Properties predicted by machine learning for possibly hypothetical materials (not first-principles results).

Cl5I2Pu (I4/mmm, tetragonal) | ML-r2SCAN+rVV10 | total DOS at the Fermi energy calculated with SOC 0.347 per eV per atom
NaF (100)/hexagonal Si3N4 (10-10) | ML-r2SCAN+rVV10 | interface dipole potential -3.19 eV
Au3BrCl2O3 (P3), Br on O's site | ML-HSE06 (remark: further charges may be stable) | (+/0) CTL below the CBM 0.68 eV
Ge5Pt5Sc4Zn2 (Pbam, orthorhombic) | ML-r2SCAN | bare Drude plasma energy 2.59 eV
AlGaIn3SrTe13 (I-43d, cubic) | ML-r2SCAN+rVV10 and r2SCAN | stiffness matrix element C44 7.5 GPa
Ge3O8Sr2 (P21/c, monoclinic) | ML-r2SCAN shifted to the HSE06 gap | predicted excess of the optical onset over the energy gap 0.270 eV
intermetallic YNi3Ga2 (P6/mmm, hexagonal) | ML-r2SCAN | CIELAB lightness 77.9
Cs2TiBr4F2 (I4/mmm) | ML-r2SCAN | E_g (r2SCAN, no SOC) 1.91 eV
sodium uranium oxide (Na3UO4) (I4/mmm, tetragonal) | ML-r2SCAN+U shifted to the HSE06 gap | direct optical absorption onset E_onset at 1 μm⁻¹ 5.11 eV
MgFeS2O8 (Cmcm) | ML-r2SCAN+U shifted to the HSE06 gap | photovoltaic efficiency limit of a 0.5 μm film from direct optical transitions 0.0 %
In (110)/Cu (110) | ML-r2SCAN+rVV10 | Φ(In) − Φ(Cu) -0.43 eV
Mg5SeTe4 (I-4, tetragonal) | ML-r2SCAN+rVV10 | net magnetic moment μ 0.000 μB/atom
Zn2SiS4 (Pnma) | ML-r2SCAN+U | predicted slope of the minimum direct gap vs. ln(V/V_0) -2.38 eV
intermetallic Ir2ZnSn (Fm-3m, cubic) | ML-r2SCAN | interband part of Im ε(ω) at a photon energy of 3 eV 11.8
strontium yttrium osmium oxide (Sr2YOsO6) (R3m, rhombohedral) | ML-r2SCAN | predicted E_g (direct) 1.06 eV
Cu3Se4Si (P-43m, cubic) | ML-PBEsol | mass per unit volume 5.50 g/cm³
yttrium bismuth telluride (YBiTe3) (P21/m, monoclinic) | ML-r2SCAN+rVV10 | valence-band separation E_v1 − E_v2 0.105 eV
Y3PtIn3Si2 (P-62m) | ML-r2SCAN | rms Fermi velocity ⟨v_F²⟩^(1/2) 4.28 ×10⁵ m/s
CuGa14Mg14RhSc2 (P4/mmm, tetragonal) | ML-r2SCAN | cohesive energy 2.77 eV atom⁻¹
KVB2Pb12O23 (P-1) | ML-r2SCAN | B/G ratio 2.06
La2Y3Pd2 (P-3m1) | ML-r2SCAN | B 43 GPa
AlBePSe (P3m1, trigonal) | ML-r2SCAN | E_g (r2SCAN, no SOC) 2.52 eV
magnesium rhodium sulfide (MgRh4S8) (F-43m, cubic) | ML-r2SCAN | net magnetic moment μ 0.021 μB/atom
Mo4Fe3Mg2 (C2/m) | ML-r2SCAN | lowest of the three principal unscreened plasma energies 1.93 eV
vanadium manganese boride (VMn8B2) (C2/m, monoclinic) | ML-r2SCAN | ρ × λ (best axis) 20.1 ×10⁻¹⁶ Ω m²
K7Nd35HfBi23 (P-1) | ML-r2SCAN+rVV10 | V/N 34.3 Å^3/atom
Ca3Hf4CdSe2O10 (P4/nmm) | ML-HSE06 | predicted E_g (direct) 2.71 eV
barium platinum aluminum germanide (Ba2Pt4AlGe3) (P-4m2, tetragonal) | ML-r2SCAN | ħω of the lowest plasmon 12.6 eV
Ba7LaPtSr2V5 (P4/mmm, tetragonal) | ML-r2SCAN | B/G ratio 1.93
lithium cadmium vanadium oxide (LiCdVO4) (Pna21, orthorhombic) | ML-r2SCAN | stiffness matrix element C44 30.4 GPa
Ta4FeSi3 (I4/mcm) | ML-r2SCAN | largest principal plasma frequency 2.56 eV
Sc2Cu5Ag (Pbam) | ML-r2SCAN | ε″(633 nm) 15.4